Surrogate-model predictions.

| Crystal | Space group | Case | Theory | c-axis phonon thermal conductivity k_ph [W/m-K] |
|---|---|---|---|---|
| AmBi2O4I | P4/mmm | at 300 K | ML-r²SCAN | 1.21 |
| Na4KLiGa2F12 | R-3m | at 300 K | ML-r²SCAN | 1.20 |
| V6Si2Bi3O17 | P-1 | T/K = 300 | ML-r²SCAN+U | 3.49 |
| La2BiInO6 | P2_1/c | T/K = 300 | ML-r²SCAN | 2.35 |
| ZnSb2 | P2_1/c | T/K = 300 | ML-r²SCAN | 7.6 |
| La2Nd3Br5O5 | P2_1/c | T/K = 300 | ML-r²SCAN+rVV10 | 1.11 |
| BaSr2As2 | P-3m1 | T/K = 300 | ML-r²SCAN+rVV10 | 2.14 |
| BaSn2As2 | P42mc | at 300 K | ML-r²SCAN+rVV10 | 1.11 |
| BaGe(YO3)2 | Cmmm | T/K = 300 | ML-r²SCAN | 5.0 |
| CsMg4Sb3 | P4/mmm | at 300 K | ML-r²SCAN+rVV10 | 0.94 |
| CsGdSiS4 | P2_12_12_1 | T/K = 300 | ML-r²SCAN+rVV10 | 0.51 |
| LuSc3Al2TeO12 | P4/nmm | T/K = 300 | ML-r²SCAN+U | 4.8 |
| CrO3 | P-1 | T/K = 300 | ML-r²SCAN | 1.52 |
| Ca2Al3In3Ga6O20 | P-1 | T/K = 300 | ML-r²SCAN+U | 3.9 |
| CdAu2O4 | Fddd | T/K = 300 | ML-r²SCAN | 4.6 |
| Sr3As2Sb | P-62m | T/K = 300 | ML-r²SCAN+rVV10 | 3.21 |